Estimates, from a fitted model

For each compound: ML-estimated band-gap energy [electronvolts]; ML-estimated microhardness [GPa]; ML-estimated Debye θ [K]; ML-estimated thermal conductivity [W/(m K)]; ML-estimated formation enthalpy [eV per atom]
KGe2P3: 1.47 4.21 289 5.9 -0.30
NaSmGeSe4 (space group P212121, #19): 2.16 2.14 194 0.94 -1.23
YS7Mn3: 1.40 3.63 319 1.86 -1.11
Rb4SnI6: 2.91 0.440 106 0.368 -1.35
Sb1.92FeAs0.08O4: 1.93 2.60 266 2.20 -1.48
RbV(TlSe2)2: 1.42 0.95 129 0.381 -0.72
TlI0.97Cl0.03: 2.70 0.180 110 0.441 -0.66
La2VCoCl6: 1.62 2.06 222 1.04 -2.08
LaTaMnAsO6: 2.43 6.0 391 1.80 -2.70
P2SeI2O11: 3.68 4.16 287 2.05 -1.36
La0.99Ce0.01I3: 3.26 0.81 144 0.69 -1.77
Mn3CoRu2O9: 1.00 9.2 457 3.88 -1.61
Ga1.98Fe0.02O3: 4.68 13.0 563 12.2 -2.25
Nd3NbS3O4 (space group Pna21, #33): 2.24 5.7 354 1.05 -2.95
PI3O24 (space group R3m, #160): 3.30 1.67 210 1.65 -0.31
Eu3Mg2Ti3Se11: 1.10 2.42 223 0.77 -1.59